Surrogate-model predictions

crystal & system & method & remark & result \\
\hline
baddeleyite-type HfO₂ & Lu–N complex (Lu(Hf)–N(O)) & estimated HSE06 & shallow levels aren't counted & trap level E_t − E_v (5+/4+) 0.33 eV \\
α-Al₂O₃ & F–S complex (F(O)–S(O)) & ML-estimated HSE06 & shallow levels aren't counted & trap level E_t − E_v (2+/+) 1.29 eV \\